Read every value below as a machine-learned estimate of what the stated method would give, not as a calculation or measurement. Some random noise has been added.

Method: ML-HSE06; property: total binding energy (fully separated minus clustered, neutral charge states throughout); structure: the vacancy-centred SeBe2V cluster in Ge; value: 3.3 eV.
In the case of Si (Fd-3m) with substitutional Cd sitting right next to Y occupying one Si site, the pair binding energy (energy of the isolated neutral defects minus that of the neutral pair) from ML-HSE06 is 1.6 eV.
The ML-r2SCAN+rVV10 relaxed work of adhesion for the interface between W(110) and S-ended 211 MAX-type Ti2SC(0001) containing 6.8 Al atoms per square nanometre (remark: this method has passed no lab check, and failed one on pairs that react) is 2.2 J/m2.
[ML-HSE06] The binding energy (drop in energy from two distant neutral defects to one neutral pair) for the Ba_Ge substitutional defect immediately neighbouring an interstitial Ti atom in Ge (Fd-3m) is 2.6 eV.
Property: defect-pair binding energy; system: Ni on the Ge sublattice as a nearest neighbour of Ba occupying one Si site in SiGe (F-43m) (remark: all defects neutral); ML-HSE06 value: about 1.6 eV.
For a single F interstitial trapped by the vacancy-centred C4V cluster in Ge, we find the ML-HSE06 incremental binding energy (separate cluster and interstitial minus the combined complex, all neutral) to be 1.7 eV.
We consider an interstitial Pt atom at the junction of V3Si and Si(110) (remark: an idealized interface), for which the ML-r2SCAN segregation energy (final minus initial energy as the dopant leaves the semiconductor interior for the best interface site) is -2.88 eV.
The value we adopt for the ML-r2SCAN interfacial segregation energy (energy at the preferred interface site, taking the semiconductor interior as zero) of interstitial Cl at the interface that SiGe(001) forms with Bi (arsenic type) (remark: an idealized interface) is about -3.0 eV.
